La2MgBeTe5 in Cmc21, La on Be's site, in the growth that favours it most; ML-r2SCAN+rVV10 with HSE06 band edges (remark: further charges may be stable); formation energy with Fermi level at valence band top (charge +1): 1.08 eV
CaZrV2O8 in C2/m; ML-r2SCAN meta-GGA; strongest infrared line's intensity: 4436 km/mol
Ta5Al3 in C2/m; ML-r2SCAN meta-GGA; elastic constant (C12): 135 GPa
Ca2Ag3Au in Cm; ML-r2SCAN meta-GGA; interband ε2 (1 eV): 21.7
Mg2Ni3Ir in I4/mmm; ML-r2SCAN meta-GGA; resistivity times mean free path along worst axis: 15.9 ×10⁻¹⁶ Ω m²
Ba3Ni4Ge4 in Immm, neutral Ba vacancy, Ba-rich; ML-r2SCAN meta-GGA; change of net moment: 0.00 μB
Sc4Ge5Te7C2O in Pmmm; ML-r2SCAN meta-GGA; sunlight absorbed by an opaque piece: 52.2 %
BZnPO4 in P21/c; ML-r2SCAN meta-GGA; predicted least direct gap slope with log volume: -2.15 eV